# Properties predicted by machine learning for materials that may not exist (not simulated directly)

[ML-r2SCAN+rVV10] Th3PdC2S2 (space group Cm): formation energy from the elements = -1.31 eV/atom